Crystal	Method	Result
scandium niobate (110) on a calcium fluoride (110) substrate	ML-r²SCAN+rVV10 with HSE06 band edges	VBO (ScNbO₄ relative to CaF₂) 2.4 eV
thallium bismuth telluride (101̄4) on a MgAl₂Se₄(0001) substrate, fit 2	ML-r²SCAN+rVV10 with HSE06 band edges	VBO (TlBiTe₂ relative to MgAl₂Se₄) 0.8 eV
Fm-3m MgSe(100) on R-3c Ga2O3(0001)	ML-r²SCAN+rVV10 with HSE06 band edges	VBO (MgSe relative to Ga₂O₃) 2.5 eV
R-3m Bi2Te3(0001) on C2/c Nb2O5(100)	ML-r²SCAN+rVV10 with HSE06 band edges	VBO (Bi₂Te₃ relative to Nb₂O₅) 3.1 eV
Fddd BaAu2P4(001) on Fd-3m ZnCr2O4(100)	ML-r²SCAN+rVV10 with HSE06 band edges	VBO (BaAu₂P₄ relative to ZnCr₂O₄) 1.9 eV
CsAuCl₃(001) on a Ba₂OTe(001) substrate	ML-r²SCAN+rVV10 with HSE06 band edges	VBO (CsAuCl₃ relative to Ba₂OTe) -0.6 eV
P42/nmc HfO2(001) on Fd-3m Ge(100), fit 2	ML-r²SCAN+rVV10 with HSE06 band edges	VBO (HfO₂ relative to Ge) -4.7 eV
P63mc BeO(10-10) on Ia-3 AgSbF6(110)	ML-r²SCAN+rVV10 with HSE06 band edges	VBO (BeO relative to AgSbF₆) -0.1 eV